Output of a DFT surrogate for known or invented materials (not simulated directly):

ZnNdAgTe3 in Cmcm, No. 63 by ML-r²SCAN+rVV10 => effective mass (holes) 0.46 m0
AgSrGe3 in I4mm, No. 107 by ML-DFT-r2SCAN => shear modulus μ 22.7 GPa
DyH2 (110) on a c-BN (110) substrate by ML-r²SCAN+rVV10 (remark: this method failed a lab check) => work of separation W_sep 1.27 J m-2
Cu2RhW2 in Immm, No. 71 by ML-DFT-r2SCAN => ρ(300 K) 15.5 μΩ cm
YSiBO5 in P31, O vacancy, in the growth that favours it most by ML-r²SCAN with HSE06 band edges (remark: further charges may be stable) => energy of defect formation with the Fermi level at the gap centre 1.53 eV
YAgC2S6 in C2/c, No. 15, (11-1) surface plane, from the bulk band edges by ML-DFT-HSE06 => valence band maximum below the vacuum level 6.63 eV
Be10P6O24Te in P-3, No. 147 by ML-DFT-HSE06 => predicted VBM–CBM gap 4.90 eV
Ga3ZnCa in P1, No. 1 by ML-DFT-r2SCAN => intraband plasma frequency 4.50 eV